Estimated by a model fitted to DFT

[surrogate hybrid DFT (HSE06)] α-aluminium oxide [R-3c], Co_i-Li_i complex (remark: shallow levels aren't counted): transition level below conduction band (+2/+1) = 1.95 eV
[surrogate hybrid DFT (HSE06)] β-Si3N4 [P63/m], O on N's site next to Sr on Si's site: binding energy (positive if they attract) (between neutral defects) = 5 eV
[ML-estimated hybrid DFT (HSE06)] β-gallia [C2/m], Be_i-O_i complex: binding energy (positive if they attract) (Be_i(+2) + O_i(0) → Be_i–O_i(+2)) = 0.36 eV
[ML-predicted hybrid DFT (HSE06)] monoclinic hafnium dioxide, Li_Hf-Li_Hf complex: binding energy (positive if they attract) (Li_Hf(0) + Li_Hf(+1) → Li_Hf–Li_Hf(+1)) = 1.13 eV
[ML-predicted hybrid DFT (HSE06)] monoclinic ZrO2 [P21/c], Ca on Zr's site next to Li on Zr's site: binding energy (positive if they attract) (Ca_Zr(0) + Li_Zr(-1) → Ca_Zr–Li_Zr(-1)) = 1.26 eV
[surrogate hybrid DFT (HSE06)] gallium(III) arsenide (GaAs), Nb_Ga-O_i complex: binding energy (positive if they attract) (Nb_Ga(+1) + O_i(0) → Nb_Ga–O_i(+1)) = 0.28 eV
[ML-estimated hybrid DFT (HSE06)] gallium(III) phosphide (GaP), Ga-vacancy-assisted migration of Ga-site As, q = -1: migration barrier = 2.61 eV
[surrogate hybrid DFT (HSE06)] monoclinic ordered Hf0.5Zr0.5O2 [Pc], As_Hf-Si_Zr complex, ordered alloy structure: binding energy (positive if they attract) (Fermi level at the host's own trapped hole's level) = 0.47 eV